Machine-learning estimates, not calculations

| Formula | Space group | System | Theory | Result |
|---|---|---|---|---|
| zinc-blende GaSb | - | Mg_Ga–Zn_Ga pair | ML-hybrid DFT (HSE06) | E_bind (energy released on pairing) for Mg_Ga^- + Zn_Ga^- ⇌ (Mg_Ga–Zn_Ga)^2- -0.25 eV |
| alpha-quartz SiO2 | P3221 | Te on O's site next to interstitial F | ML-estimated hybrid DFT (HSE06) | E_bind (energy released on pairing) for neutral defects 2.44 eV |
| Si-I | - | complex formed by a Ge substitutional and a vanadium interstitial defect | ML-hybrid DFT (HSE06) | E_bind (energy released on pairing) for Ge_Si^0 + vanadium_i^0 ⇌ (Ge_Si–vanadium_i)^0 0.03 eV |
| wurtzite AlN | - | N_Al–W_Al pair | ML-hybrid DFT (HSE06) | E_bind (energy released on pairing) for EF = Ev + Eg/2 1.98 eV |
| beta-Ga2O3 | #12 | Nb_Ga–S_O pair | ML-estimated hybrid DFT (HSE06) | E_bind (energy released on pairing) for Nb_Ga^2+ + S_O^4+ ⇌ (Nb_Ga–S_O)^6+ -1.99 eV |
| C | #227 | Be_C–Be_i pair | ML-hybrid DFT (HSE06) | E_bind (energy released on pairing) for n-type limit, EF = Ec 1.64 eV |
| alpha-GaN | - | Ag_Ga–Y_Ga pair | estimated hybrid DFT (HSE06) | E_bind (energy released on pairing) for Ag_Ga^0 + Y_Ga^0 ⇌ (Ag_Ga–Y_Ga)^0 0.11 eV |
| α-quartz GeO2 | P3121 | Mo on Ge's site next to a vacancy of O | surrogate hybrid DFT (HSE06) | E_bind (energy released on pairing) for neutral defects 0.56 eV |
| zinc-blende SiGe | F-43m | S on Ge's site next to interstitial vanadium (V, which isn't a vacancy), an ordered alloy | ML-predicted hybrid DFT (HSE06) | E_bind (energy released on pairing) for neutral defects 1.26 eV |
| Cu2O | #224 | As_O–N_O pair | surrogate hybrid DFT (HSE06) | E_bind (energy released on pairing) for neutral defects 0.93 eV |
| 2H-WSe2 | #194 | Zr_W–Vac_Se pair | ML-hybrid DFT (HSE06) | E_bind (energy released on pairing) for Zr_W^0 + Vac_Se^0 ⇌ (Zr_W–Vac_Se)^0 0.48 eV |
| CuAu-I ordered In0.5Ga0.5As | #115 | C_As–O_As pair, alloy in an ordered configuration | ML-estimated hybrid DFT (HSE06) | E_bind (energy released on pairing) for neutral defects 0.93 eV |